# Output of a DFT surrogate for possibly hypothetical materials (not calculations)

Compound	Symmetry	Method	Result
Al4Bi2Sb3P3O24	C2	ML-r²SCANh	high-frequency dielectric constant ε∞ 3.5
BaBiGaO4	Pnma	ML-HSE	high-frequency dielectric constant ε∞ 3.8
CsY3F10	Fm-3m	ML-r²SCAN	optical dielectric constant calculated with r2SCAN 2.4
Al4Tl2Sn3O15	Cmcm	ML-r²SCAN	high-frequency dielectric constant ε∞ 3.8
NaDyMo2O8	I-4	ML-r²SCAN	optical dielectric constant calculated with r2SCAN 4.0
Na3BiTe3	P213	ML-r²SCAN	high-frequency dielectric constant ε∞ 8
KNaGe2Sb2O10	C2	ML-r²SCAN	high-frequency dielectric constant ε∞ 3.1
K4CdSbP	R3m	ML-r²SCAN	high-frequency dielectric constant ε∞ 5.0
TeMoAs5	Cm	ML-r²SCAN+U+rVV10 and HSE06	high-frequency dielectric constant ε∞ 14
Cd2Zn2AsOSBr	P2221	ML-r²SCAN	optical dielectric constant calculated with r2SCAN 6.1
CaTi4(PO4)6 (calcium titanium phosphate)	R-3	ML-r²SCAN+U and HSE06	high-frequency dielectric constant ε∞ 3.3
Cs8Fe2O7	P21/c	ML-r²SCAN+U and HSE06	high-frequency dielectric constant ε∞ 3.3
Rb3IrF6	Fdd2	ML-HSE	high-frequency dielectric constant ε∞ 2.1
Zn2In5AgTe2S5	P3m1	ML-HSE	high-frequency dielectric constant ε∞ 7.3
Li2MnSiO4 (dilithium manganese silicate)	I-42m	ML-r²SCAN	optical dielectric constant calculated with r2SCAN 3.0
Sr3Be2O5	P21/c	ML-r²SCAN	optical dielectric constant calculated with r2SCAN 3.2